Compound; Symmetry; Method; Remark; Result
amorphous La52Te48 oxide; -; ML-DFT-r2SCAN; a learned potential made the glass; static dielectric constant 18.1
K8SnHg4Pb3S16; Ima2; ML-DFT-r2SCAN; -; mean lattice thermal conductivity with one isotope of each element at 300 K by the Boltzmann equation in r2SCAN 0.36 W/(m K)
ZnSbF3 (10-11); P63/mmc, #194; ML-DFT-r2SCAN; -; surface energy 0.12 J/m²
amorphous SiO2/HfO2 interface modified by an oxide layer of 75 at.% B and 25 at.% Tm on a cation basis; -; ML-DFT-r2SCAN; "a learned potential made the glass; this method failed a lab check; the HfO2 is largely crystalline"; threshold shift -0.189 V